Estimates for ideal, clean interfaces

According to ML-estimated r2SCAN+rVV10, Pm-3m ScPt(110) on P42/mnm SnO2(100) (remark: this method failed a lab check: work of separation) has an ideal work of separation of 3.36 J/m^2. According to ML-estimated r2SCAN+rVV10, the orthorhombic ZrSi(010)/hexagonal YB₂(11-20) interface has an ideal work of separation of 2.53 J/m^2. According to ML-estimated r2SCAN+rVV10, the orthorhombic Pb₃O₄(100)/cubic Ca₃SnO(110) interface has an ideal work of separation of 1.72 J/m^2. At the ML-estimated r2SCAN+rVV10 level, the tetragonal Cu₂ZnGeTe₄(001)/tetragonal HgI₂(001) interface shows an ideal work of separation of 0.28 J/m^2. At the ML-estimated r2SCAN+rVV10 level, Fm-3m Ni(111) on I-42d CuGaS2(101) (remark: this method failed a lab check: work of separation) shows an ideal work of separation of 1.97 J/m^2. At the ML-estimated r2SCAN+rVV10 level, P213 PtAl(111) on C2/c Y2SiO5(10-1) (remark: this method failed a lab check: work of separation) shows an ideal work of separation of 1.24 J/m^2. At the ML-estimated r2SCAN+rVV10 level, Na(110) on HfO2(110) (polar orthorhombic hafnia structure) (remark: this method failed a lab check: a work of adhesion's change between two substrates) shows an ideal work of separation of 0.86 J/m^2. According to ML-estimated r2SCAN+rVV10, Fm-3m DyH2(110) on I4/mmm TiH2(101) has an ideal work of separation of 1.53 J/m^2. According to ML-estimated r2SCAN+rVV10, the hexagonal Ti(0001)/cubic Cs(100) interface has an ideal work of separation of 0.91 J/m^2. At the ML-estimated r2SCAN+rVV10 level, the orthorhombic Cu₃Sn(001)/orthorhombic CrB(111) interface shows an ideal work of separation of 2.21 J/m^2. According to ML-estimated r2SCAN+rVV10, the TiSi₂(010) [Cmcm]/cubic V₃Sn(100) interface has an ideal work of separation of 4.24 J/m^2. At the ML-estimated r2SCAN+rVV10 level, the cubic Fe(100)/rhombohedral KErS₂(10-14) interface (remark: this method failed a lab check: work of separation) shows an ideal work of separation of 1.16 J/m^2.